crystal & method & remark & electron barrier from the first layer into the second [eV] \\
\hline
Hg$_{0.3125}$Zn$_{0.4375}$Cd$_{0.25}$S–Zn$_{x}$Mg$_{1-x}$Se (x = 0.9375) heterointerface, coherently strained to (001)-oriented InP & ML-HSE06 + SOC & this method failed a lab check & 0.8 \\